Machine-learning estimates, not calculations

1. monoclinic HfO2, Ba in place of one Hf atom paired with La on the Hf site: ML-predicted HSE06 (remark: shallow levels aren't counted) ε(-1/-3) − E_V 1.86 eV